Estimated by a model fitted to DFT

{"compound": "bixbyite Y2O3", "system": "cobalt interstitial beside an Al_Y substitution", "method": "ML-estimated HSE06", "complex binding energy for total charge -1 [eV]": 0.84}
{"compound": "monoclinic HfO2", "system": "C occupying one Hf site next to Ni at a site normally held by Hf", "method": "ML-HSE06", "binding energy in the neutral charge state [eV]": 0.97}
{"compound": "InGaZnO4", "space_group": "P2/m", "system": "single Ge atom replacing Ga adjacent to substitutional K on the Ga site, an ordered alloy", "method": "ML-predicted HSE06", "remark": "shallow levels aren't counted", "+2/+1 thermodynamic level (from VBM) [eV]": 0.13}
{"compound": "zinc-blende InP", "space_group": "F-43m", "system": "Al_In substitutional defect and N at a site normally held by P side by side", "method": "ML-HSE06", "neutral complex dissociation energy [eV]": 0}
{"compound": "β-Ga2O3", "system": "Br on O's site next to S on O's site", "method": "ML-estimated HSE06", "binding energy (positive if they attract) (Br_O(+1) + S_O(+2) → Br_O–S_O(+3)) [eV]": -0.33}
{"compound": "wurtzite GaN", "system": "first-neighbour pair formed by a single P atom replacing Ga and one S atom in place of a host N atom", "method": "ML-estimated HSE06", "neutral binding energy [eV]": 0.91}
{"compound": "hafnon, HfSiO4", "system": "Ga_Hf-P_Si pair", "method": "surrogate HSE06", "defect-pair binding energy for Ga_Hf(-1) + P_Si(+1) → Ga_Hf–P_Si(0) [eV]": 0.58}
{"compound": "α-quartz GeO2", "system": "Ti occupying one Ge site immediately neighbouring substitutional Cd on the Ge site", "method": "estimated HSE06", "remark": "shallow levels aren't counted", "ε(-1/-2) above the valence band maximum [eV]": 2.76}
{"compound": "bulk 2H-WS2", "system": "Hf substituting for W in the first coordination shell of the Ti_W substitutional defect", "method": "estimated HSE06", "binding energy of the complex formed via Hf_W(-1) + Ti_W(-1) → Hf_W–Ti_W(-2) [eV]": -0.1}
{"compound": "alpha-quartz SiO2", "system": "Y at a site normally held by Si immediately neighbouring Ga occupying one Si site", "method": "ML-HSE06", "binding energy (positive if they attract) (Ga_Si(-1) + Y_Si(-1) → Ga_Si–Y_Si(-2)) [eV]": -1.15}
{"compound": "wurtzite AlN", "system": "nearest-neighbor pair of K substituting for Al and Be in place of one Al atom", "method": "ML-HSE06", "remark": "shallow levels aren't counted", "transition level above valence band (0/-1) [eV]": 1.32}
{"compound": "MoS2", "space_group": "P63/mmc", "system": "H migration by the interstitial mechanism, bulk 2H, charge +1", "method": "surrogate HSE06", "hopping barrier for long-range diffusion [eV]": 0.58}
{"compound": "diamond-cubic Ge", "space_group": "Fd-3m", "system": "F_Ge-Fe_i complex", "method": "ML-predicted HSE06", "binding energy (positive if they attract) (F_Ge(-1) + Fe_i(0) → F_Ge–Fe_i(-1)) [eV]": 1.37}
{"compound": "YF3", "system": "Cu interstitial carrying total charge +1, orthorhombic", "method": "surrogate r2SCAN", "diffusion barrier [eV]": 1.1}
{"compound": "theta-Al2O3", "system": "Co_i defect as a nearest neighbour of substitutional As on the O site", "method": "estimated HSE06", "remark": "shallow levels aren't counted", "transition level above valence band (+1/0) [eV]": 3.28}
{"compound": "diamond cubic Si", "system": "substitutional Al on the Si sublattice paired with Pd at a Si site", "method": "ML-estimated HSE06", "remark": "shallow levels aren't counted", "transition level above valence band (0/-1) [eV]": 0.69}